# Predictions of a model fitted to DFT for materials that may not exist (not calculations)

With ML-HSE06, we obtain for the Si_Ga defect in orthorhombic GaCuLa2Se5 (Cmc21, orthorhombic) (remark: further charges may be stable) a trap level Et − Ev (0/+) of 1.28 eV.